crystal  symmetry  case  method  remark  result
PtTe2 monolayer contacted by Rh(110)  -  -  ML-r2SCAN+rVV10  -  unrelaxed work of separation 2.33 J/m²
HfMn on amorphous ZrO2  -  -  ML-r2SCAN meta-GGA  a learned potential made the glass; this method failed a lab check  effective work function 3.72 eV
Pt3P2S8  P-42m  -  ML-r2SCAN+rVV10  -  hole mass 1.76 m_e
Au2Bi on ZnO(0001)  -  -  ML-r2SCAN meta-GGA  -  interface energy 0.71 J/m²
CrZnAl2  P4/mmm  -  ML-r2SCAN+rVV10  -  estimated band gap 0.00 eV
BaS(100)/TiO2(110) [P4_2/mnm]  -  -  ML-r2SCAN+rVV10 with HSE06 band edges  -  valence offset (film less substrate) 2.20 eV
MgGeGa  P4/nmm  -  ML-r2SCAN meta-GGA  -  plasma frequency 6.44 eV
Ta2Ga3  Fdd2  (151)-oriented surface  ML-r2SCAN+rVV10  -  surface energy 1.93 J/m2